Estimated by a model fitted to DFT

surrogate r2SCAN+rVV10 predicts that CuAu(101) on top of lanthanum oxyorthosilicate (−101) (remark: this method failed a lab check: a work of adhesion's change between two substrates) has an ideal work of separation (W_sep) of 0.93 J/m².
surrogate r2SCAN+rVV10 predicts that Fm-3m Co2FeAl(110) on R-3m KErS2(10-14) (remark: this method failed a lab check: work of separation) has a separation work of 1.16 J/m².
surrogate r2SCAN+rVV10 predicts that P63/mmc C(0001) on P63/mmc MoS2(0001) (remark: this method failed a lab check: work of separation) has a separation work of 0.38 J/m².
surrogate r2SCAN+rVV10 gives P63/mmc AlTi4N3(0001) on P6222 NbGe2(10-10) a separation work of 3.98 J/m².
surrogate r2SCAN+rVV10 gives F-43m BP(100) on F-43m ScNiBi(110) a separation work of 2.31 J/m².
surrogate r2SCAN+rVV10 gives V(110) on B-ended TaB2(0001) (aluminium diboride structure) (remark: this method has passed no lab check, and failed one on pairs that react) an ideal work of separation (W_sep) of 5.68 J/m².
surrogate r2SCAN+rVV10 predicts that Pb(001) on HfSi2(101) (C49 structure) (remark: this method has passed no lab check, and failed one on pairs that react) has an ideal work of separation (W_sep) of 1.22 J/m².
surrogate r2SCAN+rVV10 gives cubic Cu3Au(111) on tetragonal strontium orthotitanate (001) (remark: this method failed a lab check: work of separation) a separation work of 0.87 J/m².
surrogate r2SCAN+rVV10 gives cubic calcium(111) on orthorhombic nickel monosilicide (001) a separation work of 2.36 J/m².
surrogate r2SCAN+rVV10 gives trigonal titanium ditelluride (0001) on silica(100) [I-42d] (remark: this method failed a lab check: work of separation) a separation work of 0.33 J/m².
surrogate r2SCAN+rVV10 gives rhombohedral nickel chloride (0001) on tetragonal platinum(II) sulfide (101) a separation work of 0.24 J/m².
surrogate r2SCAN+rVV10 gives rhombohedral Ge4As2Te7(0001) on rhombohedral germanium telluride (11-20) a separation work of 0.32 J/m².
surrogate r2SCAN+rVV10 gives thallium(0001) on top of Zr-terminated strontium zirconate (010) (remark: this method failed a lab check: a work of adhesion's change between two substrates) an ideal work of separation (W_sep) of 0.61 J/m².
surrogate r2SCAN+rVV10 gives Immm K2PtS2(011) on Fm-3m NiO(100) a separation work of 0.58 J/m².
surrogate r2SCAN+rVV10 predicts that orthorhombic AuSn4(001) on tetragonal Nb3B2(100) has a separation work of 2.74 J/m².
surrogate r2SCAN+rVV10 predicts that fcc rhodium(111) on cubic HfW2(111) has a separation work of 6.15 J/m².
surrogate r2SCAN+rVV10 gives copper(111) on top of Al2SiO5(101) (remark: this method failed a lab check: a work of adhesion's change between two substrates) an ideal work of separation (W_sep) of 0.88 J/m².
surrogate r2SCAN+rVV10 gives Fd-3m CoAl2O4(100) on P4mm PbTiO3(100) a separation work of 2.23 J/m².
surrogate r2SCAN+rVV10 gives Fd-3m Lu2Ti2O7(100) on P4/mmm K2PtCl4(001) a separation work of 0.77 J/m².
surrogate r2SCAN+rVV10 predicts that monoclinic yttrium tantalate (010) on rhombohedral indium monoselenide (0001) has a separation work of 0.31 J/m².
surrogate r2SCAN+rVV10 gives orthorhombic scandium(III) telluride (001) on cubic rubidium fluoride (100) a separation work of 0.64 J/m².
surrogate r2SCAN+rVV10 gives cubic SrMg(110) on orthorhombic titanium digermanide (111) a separation work of 1.9 J/m².
surrogate r2SCAN+rVV10 predicts that 1T'-MoTe2(001) on trigonal InSiTe3(0001) (remark: this method failed a lab check: work of separation) has a separation work of 0.31 J/m².
surrogate r2SCAN+rVV10 predicts that Fm-3m Cs2PbCl6(100) on P63mc AlN(11-20) has a separation work of 0.38 J/m².
surrogate r2SCAN+rVV10 gives cubic thorium mononitride (100) on scheelite calcium tungstate (001) (remark: this method failed a lab check: work of separation) a separation work of 2.24 J/m².
surrogate r2SCAN+rVV10 predicts that orthorhombic Ru5Si3(010) on cubic LaRh2(100) has a separation work of 3.86 J/m².
surrogate r2SCAN+rVV10 predicts that hexagonal gallium nitride (11-20) on titanium dioxide (101) [I41/amd] has a separation work of 0.86 J/m².
surrogate r2SCAN+rVV10 gives tetragonal lanthanum oxyfluoride (101) on cubic zinc selenide (111)A a separation work of 0.84 J/m².
surrogate r2SCAN+rVV10 predicts that lanthanum(001) on top of zirconium carbide (001) (remark: this method has passed no lab check, and failed one on pairs that react) has an ideal work of separation (W_sep) of 1.98 J/m².
surrogate r2SCAN+rVV10 gives rhombohedral Ba3Nb2O8(01-12) on orthorhombic cesium peroxide (011) a separation work of 0.37 J/m².
surrogate r2SCAN+rVV10 predicts that tetragonal PaAs2(001) on fcc platinum(100) has a separation work of 3.66 J/m².
surrogate r2SCAN+rVV10 gives P63/mmc Er(10-11) on Pnma Cr3C2(100) a separation work of 3.81 J/m².